Within ML-r2SCAN with HSE06's shift, Ge24Se51Si25 glass (remark: a learned potential made the glass; this method failed a lab check) is found to have an estimated optical band gap (Tauc) of 1.4 eV.
amorphous Si44Y22Ti18Fe16 oxide was studied in ML-r2SCAN with HSE06's shift (remark: a learned potential made the glass; this method failed a lab check), where its estimated optical band gap (Tauc) equals 4.4 eV.